Surrogate-model predictions

1. CaPdF₆ (011̄2)/BaWO₄ (101): ML-r2SCAN+rVV10 work of separation 0.44 J/m²
2. Nb₃Sn (100)/NdMg₂ (100): ML-r2SCAN+rVV10 work of separation 2.6 J/m²
3. CoGe (001)/CuTe (001): ML-r2SCAN+rVV10 work of separation 1.26 J/m²
4. P63/m Ti3Se4(10-10) on Pm-3m RuAl(111): ML-r2SCAN+rVV10 work of separation 3.33 J/m²
5. FeAl₃Si₂ (001)/ZrIr₃ (100): ML-r2SCAN+rVV10 work of separation 5.82 J/m²
6. Mo₂GaC (0001)/Ti₂GaC (0001): ML-r2SCAN+rVV10 work of separation 5.82 J/m²
7. P21/m PbTi3O7(100) on Fm-3m Rb2S(110): ML-r2SCAN+rVV10 work of separation 1.02 J/m²
8. Ti₂AlN (0001)/Ru₄Si₃ (001): ML-r2SCAN+rVV10 work of separation 5.08 J/m²
9. Ag (111)/Te (101̄0): ML-r2SCAN+rVV10 (remark: this method failed a lab check: work of separation) work of separation 0.86 J/m²
10. YGa₂ (101̄1)/Na₃AgO₂ (001): ML-r2SCAN+rVV10 (remark: this method failed a lab check: work of separation) work of separation 0.98 J/m²
11. Hf₅Te₄ (110)/BaF₂ (111): ML-r2SCAN+rVV10 (remark: this method failed a lab check: work of separation) work of separation 0.64 J/m²
12. trigonal La₂O₃ (0001)/CuBS₂ (110): ML-r2SCAN+rVV10 work of separation 0.68 J/m²
13. Cu₂HgSiTe₄ (001)/Bi₂O₂Se (101): ML-r2SCAN+rVV10 work of separation 0.52 J/m²
14. La (111) in contact with CaF₂ (111): ML-r2SCAN+rVV10 (remark: this method failed a lab check: a work of adhesion's change between two substrates) work of separation 0.58 J/m²
15. Ni₂Ge (001)/LaCuO₂ (112̄0): ML-r2SCAN+rVV10 (remark: this method failed a lab check: work of separation) work of separation 1.27 J/m²
16. Pm-3m ThTe(110) on Pa-3 PdSb2(110): ML-r2SCAN+rVV10 work of separation 1.98 J/m²
17. Zr (0001) in contact with Ni₂B (112): ML-r2SCAN+rVV10 (remark: this method has passed no lab check, and failed one on pairs that react) work of separation 4.84 J/m²
18. NbP (001)/Ge (111): ML-r2SCAN+rVV10 (remark: this method failed a lab check: work of separation) work of separation 2.98 J/m²
19. Sn (101)/Ta₅B₆ (111): ML-r2SCAN+rVV10 work of separation 2.64 J/m²
20. YB₄ (001)/ZrSiS (001): ML-r2SCAN+rVV10 work of separation 1.72 J/m²
21. P63/mmc Ru(0001) on P-421c Pd4S(110): ML-r2SCAN+rVV10 work of separation 4.22 J/m²
22. Ti₂GaN (0001)/hexagonal Co (101̄0): ML-r2SCAN+rVV10 work of separation 5.39 J/m²
23. Ru(0001) on MoC(10−11) (tungsten carbide structure): ML-r2SCAN+rVV10 (remark: this method has passed no lab check, and failed one on pairs that react) work of separation 4.66 J/m²
24. GdAlO₃ (100)/Na₃PaF₈ (110): ML-r2SCAN+rVV10 work of separation 0.95 J/m²
25. Au (100)/CdF₂ (110): ML-r2SCAN+rVV10 (remark: this method failed a lab check: work of separation) work of separation 0.8 J/m²
26. NbAu₂ (112̄0)/RbCaF₃ (100): ML-r2SCAN+rVV10 (remark: this method failed a lab check: work of separation) work of separation 1.01 J/m²
27. Pm-3m NbO(100) on F-43m TiCoSb(110): ML-r2SCAN+rVV10 (remark: this method failed a lab check: work of separation) work of separation 3.13 J/m²
28. Ti₂GaC (0001)/Bi₂GeTe₄ (0001): ML-r2SCAN+rVV10 (remark: this method failed a lab check: work of separation) work of separation 2.28 J/m²
29. V₃Sn (111)/Tc (0001): ML-r2SCAN+rVV10 work of separation 5.1 J/m²
30. P4/mmm PdHg(101) on R32 Ni3S2(10-11): ML-r2SCAN+rVV10 work of separation 1.4 J/m²
31. Ru (0001)/Sc₂C (101̄0): ML-r2SCAN+rVV10 work of separation 3.25 J/m²
32. V₃B₄ (001)/ZnIn₂Se₄ (100): ML-r2SCAN+rVV10 (remark: this method failed a lab check: work of separation) work of separation 2.08 J/m²